Machine-learning estimates, not calculations

Calculations on the Fe–H complex (Feᵢ–Hᵢ) in hexagonal gallium(III) nitride with ML-estimated HSE06 (remark: shallow levels aren't counted) yield a transition level below conduction band (+1/0) of 0.84 eV.